Neural-network predictions for possibly hypothetical materials (not simulated directly).

Compound	Symmetry	System	Theory	Remark	Result
Zr4CoCu	P4/mmm	-	ML-PBEsol	-	B0 123 GPa
Y4MoPSe2	P2/m	-	ML-r2SCAN	-	G-modulus 48.4 GPa
(20-3) CaY3CuAu3Si4 surface	C2/m	-	ML-r2SCAN	-	surface energy σ 1.23 J/m^2
(100) CuSc5O8 surface	F-43m	-	ML-r2SCAN	-	surface energy σ 1.03 J/m^2
Rh	Fm-3m	dilute Ba solute	ML-r2SCAN	-	E_sol relative to the pure solute element 4.06 eV
bcc elemental tantalum	-	dilute Sb solute	ML-r2SCAN	-	E_sol relative to the pure solute element -0.46 eV
(0001) Na2ThAs2 surface	P-3m1	from the bulk band edges	ML-r2SCAN	-	ionization potential 2.65 eV
TiW3Al4	Amm2	-	ML-r2SCAN	-	estimated band gap 0.00 eV
ML PtTe2 in contact with Sb(0001)	-	-	ML-r2SCAN+rVV10	-	unrelaxed interfacial cleavage energy 0.31 J/m^2
TlTaO4	P2/c	O vacancy	ML-DD-RSH-CAM	further charges may be stable	trap level Et − Ev (0/-) 3.95 eV
Mg3BeZn3CdTe8	P4/nbm	zinc-on-tellurium antisite defect	ML-r2SCAN+rVV10 with HSE06 band edges	further charges may be stable	trap level Et − Ev (0/-) 1.78 eV
WSeS (tungsten sulfide selenide)	P-6m2	promethium-for-tungsten substitution	ML-r2SCAN+rVV10 with HSE06 band edges	further charges may be stable; 4f levels left out	trap level Et − Ev (0/-) 0.15 eV